Approximate values from a learned model for materials that may not exist (not first-principles results)

Be5CoO6 in C2/m by ML-r2SCAN+U (remark: without LO-TO splitting) -> maximum zone-center phonon frequency (no LO-TO splitting) 886 cm^-1
ZnSe(001)/RuSb interface by ML-r2SCAN meta-GGA -> interface energy 0.93 J/m^2
monolayer WSSe (Se side down) supported on IrTe<sub>2</sub> by ML-r2SCAN+rVV10 with HSE06 band edges (remark: this method failed a lab check) -> n-type SBH 1.45 eV
KBaHfNbO<sub>6</sub> in F-43m, cubic by ML-r2SCAN meta-GGA -> electron band mass 0.59 mₑ
Te<sub>6</sub>S<sub>3</sub>O<sub>20</sub> in Pm, monoclinic, Te/S site exchange, charge: 0 by ML-r2SCAN meta-GGA -> defect formation energy E<sub>form</sub> of a closely spaced antisite pair 1.93 eV
Ba<sub>2</sub>GeSe<sub>5</sub> in P2<sub>1</sub>/c, monoclinic, temperature: 300 by ML-r2SCAN meta-GGA -> average lattice thermal conductivity κ<sub>L</sub> at 300 K without isotope scattering (Boltzmann transport equation, r2SCAN) 0.70 W/(m K)
LiInP2O6 in P-31c, (0001) surface by ML-r2SCAN+rVV10 -> valence band maximum below the vacuum level 6.12 eV
La<sub>2</sub>ONCl in P-1, triclinic by ML-r2SCAN meta-GGA -> electron band mass 1.61 mₑ